Throughout this document, values are a machine-learned model's estimates of what the named functional would produce, not calculations or measurements. Some random noise has been added.

The entry for Sr(001) bonded to Zr-ended ZrB2(0001) (aluminium diboride structure) with 7.7 F atoms per square nanometre in between (remark: not checked against measurements) records the ML-predicted r2SCAN relaxed interfacial work of separation as 0.7 J/m².
The ML-predicted r2SCAN value of the relaxed work of separation for the Cu(111)/LaScO3(100) (orthorhombic perovskite structure) stack with O at 8.0 atoms per nm² between the layers (remark: not checked against measurements) is 1.3 J/m2.
The short answer is that the ML-predicted r2SCAN+rVV10 relaxed interfacial work of separation for rock salt-type VN(110) coated with Au(001), with 7.0e14 B atoms per square centimetre at the boundary (remark: this method has passed no lab check, and failed one on pairs that react) is 2.8 J/m².
The ML-predicted r2SCAN number for the segregation energy (final minus initial energy as the dopant leaves the semiconductor interior for the best interface site) of Ga on the Ge sublattice where Hf3Si2 meets Ge(111) (remark: an idealized interface) is -0.8 eV.
Our ML-predicted r2SCAN estimate of the interface segregation energy (referenced to the dopant inside the semiconductor, negative if the best interface site attracts it) for Bi occupying one Si site at the interface of SiGe(110) with an overlayer of La3In (relaxed from COD 1538828) (remark: an idealized interface) is -1.7 eV.
For the binding energy (drop in energy from two distant neutral defects to one neutral pair) for an interstitial F atom and one Sc atom in an interstitial position in adjacent positions in the SiGe, ordered as zinc blende (the real alloy is random) lattice, the ML-predicted HSE06 value is about 1.8 eV.
Modelling the Cu(001)/TiSi-ended Mn5Si3-type Ti5Si3(0001) boundary decorated with an amount of N equivalent to 1/2 ML (remark: this method has passed no lab check, and failed one on pairs that react) with ML-predicted r2SCAN+rVV10, one finds that the relaxed separation work (lower of the values for leaving the impurity on the film or on the substrate) is 1.16 J/m2.
